Estimated by a model fitted to DFT

Crystal	Symmetry	System	Functional	Migration barrier [eV]
CdTe	F-43m	Hf migration by the interstitial mechanism, zinc-blende, charge 0	surrogate r2SCAN meta-GGA	1.14